film of cubic CoAl(110) on palmierite-type Ba3V2O8(0001) by ML-r2SCAN+rVV10 -> shortest interatomic distance across the interface 2.55 Å
F-43m BN(100) on F-43m AlSb(100), fit 4 by ML-r2SCAN+rVV10 -> shortest interatomic distance across the interface 1.79 Å
film of wolframite-type ZnWO4(010) on tetragonal NbP(101) by ML-r2SCAN+rVV10 -> shortest interatomic distance across the interface 2.05 Å
film of cubic PtP2(110) on cubic GaN(100), fit 2 by ML-r2SCAN+rVV10 -> shortest interatomic distance across the interface 1.71 Å
film of tetragonal Mo2N(001) on hexagonal WSe2(0001) by ML-r2SCAN+rVV10 -> shortest interatomic distance across the interface 2.72 Å
film of cubic SnTe(100) on orthorhombic Nd2S3(101) by ML-r2SCAN+rVV10 -> shortest interatomic distance across the interface 2.68 Å
Pnnm CaCl2(100) on Cmc21 Y3GaO6(110) by ML-r2SCAN+rVV10 -> shortest interatomic distance across the interface 2.23 Å
film of hexagonal CuI(10-10) on tetragonal Cu2ZnSiTe4(001) by ML-r2SCAN+rVV10 -> shortest interatomic distance across the interface 2.48 Å